Machine-learning estimates, not calculations

{"compound": "P-43m Cu3TaS4(100) on Fm-3m LiBr(100)", "method": "surrogate r2SCAN+rVV10", "work of separation [J/m²]": 0.65}
{"compound": "full-Heusler Co2FeAl(100)/cubic RbAu(110) interface", "method": "surrogate r2SCAN+rVV10", "remark": "this method failed a lab check: work of separation", "work of separation [J/m²]": 1.43}
{"compound": "cubic YPd3(110)/β-BaCu4S3(011) interface", "method": "surrogate r2SCAN+rVV10", "remark": "this method failed a lab check: work of separation", "work of separation [J/m²]": 1.88}
{"compound": "tetragonal CoGa3(001)/orthorhombic FeAl3Si2(100) interface", "method": "surrogate r2SCAN+rVV10", "work of separation [J/m²]": 2.67}
{"compound": "hexagonal MgB2(0001)/cubic Co2MnSi(111) interface", "method": "surrogate r2SCAN+rVV10", "work of separation [J/m²]": 4.87}
{"compound": "cubic LaS(100)/orthorhombic KCuO2(010) interface", "method": "surrogate r2SCAN+rVV10", "remark": "this method failed a lab check: work of separation", "work of separation [J/m²]": 2.69}
{"compound": "Pm-3m ZrRh3(110) on R-3m Bi(01-12)", "method": "surrogate r2SCAN+rVV10", "work of separation [J/m²]": 2.96}
{"compound": "CrB-type TaB(001)/tetragonal Y2BiO2(103) interface", "method": "surrogate r2SCAN+rVV10", "work of separation [J/m²]": 2.01}
{"compound": "hexagonal Be(10-10)/tetragonal MgF2(101) interface", "method": "surrogate r2SCAN+rVV10", "remark": "this method failed a lab check: work of separation", "work of separation [J/m²]": 0.73}
{"compound": "rhombohedral RbTmS2(0001)/rhombohedral RbHoS2(0001) interface", "method": "surrogate r2SCAN+rVV10", "work of separation [J/m²]": 1.29}
{"compound": "NiAl(110)/Ca-ended CaZrO3(010) (orthorhombic perovskite structure) interface", "method": "surrogate r2SCAN+rVV10", "remark": "this method failed a lab check: a work of adhesion's change between two substrates", "work of separation [J/m²]": 1.24}
{"compound": "tetragonal HfH2(101)/C11b TaNi2(001) interface", "method": "surrogate r2SCAN+rVV10", "work of separation [J/m²]": 3.46}
{"compound": "orthorhombic Ni2Si(101)/hexagonal WN(10-10) interface", "method": "surrogate r2SCAN+rVV10", "work of separation [J/m²]": 2.12}
{"compound": "hexagonal YCu5(10-10)/orthorhombic Nb2C(100) interface", "method": "surrogate r2SCAN+rVV10", "work of separation [J/m²]": 3.47}
{"compound": "face-centered cubic Al(110)/tetragonal ZnGeP2(101) interface", "method": "surrogate r2SCAN+rVV10", "remark": "this method failed a lab check: work of separation", "work of separation [J/m²]": 1.38}
{"compound": "La(001) on YVO4(100) (zircon structure)", "method": "surrogate r2SCAN+rVV10", "remark": "this method failed a lab check: a work of adhesion's change between two substrates", "work of separation [J/m²]": 1.64}
{"compound": "Pm-3m PrCd(100) on C2/m AlNbO4(20-1)", "method": "surrogate r2SCAN+rVV10", "remark": "this method failed a lab check: work of separation", "work of separation [J/m²]": 1.86}
{"compound": "tetragonal NbRu(110)/tetragonal TiAl(101) interface", "method": "surrogate r2SCAN+rVV10", "work of separation [J/m²]": 4.22}
{"compound": "Rh(111)/RuB2(210) (ruthenium diboride structure) interface", "method": "surrogate r2SCAN+rVV10", "remark": "this method has passed no lab check, and failed one on pairs that react", "work of separation [J/m²]": 4.26}
{"compound": "cubic YPt3(111)/trigonal Ti2O(01-11) interface", "method": "surrogate r2SCAN+rVV10", "work of separation [J/m²]": 3.5}
{"compound": "cubic ScAl3(100)/cubic YPt3(111) interface", "method": "surrogate r2SCAN+rVV10", "work of separation [J/m²]": 3.68}
{"compound": "tetragonal SrHBr(001)/monoclinic As2Se3(010) interface", "method": "surrogate r2SCAN+rVV10", "work of separation [J/m²]": 0.25}
{"compound": "CuZn(110)/Sn-ended Ti2SnC(0001) (211 MAX structure) interface", "method": "surrogate r2SCAN+rVV10", "remark": "this method has passed no lab check, and failed one on pairs that react", "work of separation [J/m²]": 1.94}
{"compound": "hexagonal NbSe2(0001)/hexagonal NiAs(10-11) interface", "method": "surrogate r2SCAN+rVV10", "work of separation [J/m²]": 1.22}